Neural-network predictions for possibly hypothetical materials (not first-principles results)

Mg2Si2AgGe2Pd4Au in P-4m2, No. 115; ML-HSE06; estimated band gap 0.0 eV